# Surrogate-model predictions for materials that may not exist

When K3Ta3TeO12 (space group Pnma, #62) is calculated with ML-r2SCAN, the predicted least direct gap with spin-orbit coupling is 3.18 eV.
When ScNiOs (space group Pnma, #62) is calculated with ML-r2SCAN, the reflectance (633 nm) is 59.7 %.